# Neural-network predictions

When La3Se3Al (Cmcm) is calculated with ML-r2SCAN, the intensity reflection coefficient at 450 nm is 23 %.
We ran ML-r2SCAN on LaZnAs2 (#42) and found that its intensity reflection coefficient at 450 nm is 43 %.
We ran ML-r2SCAN on NiPd5P4 (#65) and found that its intensity reflection coefficient at 450 nm is 48 %.
When MgAgAu2Ni2 (#164) is calculated with ML-r2SCAN, the intensity reflection coefficient at 450 nm is 53 %.
We ran ML-r2SCAN on Y7MgCo3Sn2 (#43) and found that its intensity reflection coefficient at 450 nm is 49 %.
When HfGa2 (#62) is calculated with ML-r2SCAN, the intensity reflection coefficient at 450 nm is 53 %.
We ran ML-r2SCAN on La2Ir5Si3 (#72) and found that its intensity reflection coefficient at 450 nm is 47 %.
When Rh2As3 (#167) is calculated with ML-r2SCAN, the intensity reflection coefficient at 450 nm is 52 %.
We ran ML-r2SCAN on YCuZnPb (#160) and found that its intensity reflection coefficient at 450 nm is 52 %.
When Ta2Pd3SO10 (Cmcm) is calculated with ML-r2SCAN+rVV10, the intensity reflection coefficient at 450 nm is 27 %.
When Lu3Ti2In2Fe3Co2 (#156) is calculated with ML-r2SCAN, the intensity reflection coefficient at 450 nm is 51 %.
We ran ML-r2SCAN on ZnZrRhSb (#216) and found that its intensity reflection coefficient at 450 nm is 52 %.
When CaPdGa6 (#12) is calculated with ML-r2SCAN, the intensity reflection coefficient at 450 nm is 66 %.
We ran ML-r2SCAN on ZrTi2Zn (#123) and found that its intensity reflection coefficient at 450 nm is 53 %.
When Pd4AgZn15 (P4/mmm) is calculated with ML-r2SCAN, the intensity reflection coefficient at 450 nm is 62 %.
When Ca2Pd3CuGa4 (#115) is calculated with ML-r2SCAN, the intensity reflection coefficient at 450 nm is 64 %.
We ran ML-r2SCAN on Tb3Sn3Pt2Au (I41/amd) and found that its intensity reflection coefficient at 450 nm is 49 %.
When CaLaS5Sn2 (#123) is calculated with ML-r2SCAN, the intensity reflection coefficient at 450 nm is 29 %.
We ran ML-r2SCAN on Sc5SnGe3P6 (Immm) and found that its intensity reflection coefficient at 450 nm is 49 %.
When Ni3PtZn4 (R-3m) is calculated with ML-r2SCAN, the intensity reflection coefficient at 450 nm is 45 %.
We ran ML-r2SCAN on Ca2Pt4Al3Ge (R3m) and found that its intensity reflection coefficient at 450 nm is 57 %.
We ran ML-r2SCAN on Tm15Mn25NbW (#10) and found that its intensity reflection coefficient at 450 nm is 48 %.
We ran ML-r2SCAN on Ag2Zn3Al2 (#12) and found that its intensity reflection coefficient at 450 nm is 77 %.
We ran ML-r2SCAN on Ca3ScAl8 (#160) and found that its intensity reflection coefficient at 450 nm is 59 %.
We ran ML-r2SCAN on CoRh3In2 (#191) and found that its intensity reflection coefficient at 450 nm is 53 %.
We ran ML-r2SCAN on Ni2Co2Zn7 (#44) and found that its intensity reflection coefficient at 450 nm is 51 %.
We ran ML-r2SCAN+rVV10 on Ba2CuZnSb4 (#119) and found that its intensity reflection coefficient at 450 nm is 39 %.
When Zn4Ni2Ga5 (#10) is calculated with ML-r2SCAN, the intensity reflection coefficient at 450 nm is 67 %.
When Sr14Be4Sn7Pd3Pt9 (#157) is calculated with ML-r2SCAN, the intensity reflection coefficient at 450 nm is 41 %.
When Ba4SbS2 (Cmcm) is calculated with ML-r2SCAN+rVV10, the intensity reflection coefficient at 450 nm is 25 %.
When Ti6Rh5Al7 (#193) is calculated with ML-r2SCAN, the intensity reflection coefficient at 450 nm is 51 %.
When Ti6CuPd5 (#71) is calculated with ML-r2SCAN, the intensity reflection coefficient at 450 nm is 43 %.